Machine-learning estimates, not calculations

| compound | space group | case | method | binding energy (positive if they attract) (between neutral defects) [eV] |
|---|---|---|---|---|
| monoclinic HfO2 | P21/c | Ag on Hf's site next to C on O's site | ML-predicted hybrid DFT (HSE06) | 7.74 |